Estimated by a model fitted to DFT

{"compound": "ordered Hf₀.₅Zr₀.₅O₂", "space_group": "Pc, No. 7", "system": "Oᵢ–Mnᵢ pair, chemically ordered alloy", "method": "surrogate HSE06", "remark": "shallow levels aren't counted", "ε(−3/−4) − E_v [eV]": 5.58}
{"compound": "wurtzite aluminum nitride", "space_group": "P6₃mc, No. 186", "system": "Y_Al–Ta_Al pair", "method": "ML-predicted HSE06", "remark": "shallow levels aren't counted", "ε(+2/+1) − E_v [eV]": 3.44}